Values estimated by a neural network for materials that may not exist

Mg-terminated MgB2 (0001)/CuAu (101) interface | ML-r²SCAN+rVV10 (remark: this method failed a lab check) | W_sep: 2.79 J m⁻²
Pt2Si (100)/Cu (111) interface | ML-r²SCAN+rVV10 (remark: this method failed a lab check) | W_sep: 3.18 J m⁻²
TiN (001)/Nb (110) interface | ML-r²SCAN+rVV10 (remark: this method failed a lab check) | W_sep: 2.83 J m⁻²
CaO (001)/Sc (0001) interface | ML-r²SCAN+rVV10 (remark: this method failed a lab check) | W_sep: 1.12 J m⁻²
Y2SiO5 (001)/AgMg (110) interface | ML-r²SCAN+rVV10 (remark: this method failed a lab check) | W_sep: 1.10 J m⁻²
ZnF2 (110)/Ca (111) interface | ML-r²SCAN+rVV10 (remark: this method failed a lab check) | W_sep: 2.30 J m⁻²
Sc(0001) on Zr-ended SrZrO3(010) (orthorhombic perovskite structure) | ML-r²SCAN+rVV10 (remark: this method failed a lab check) | W_sep: 2.14 J m⁻²
YPO4 (100)/V (110) interface | ML-r²SCAN+rVV10 (remark: this method failed a lab check) | W_sep: 1.26 J m⁻²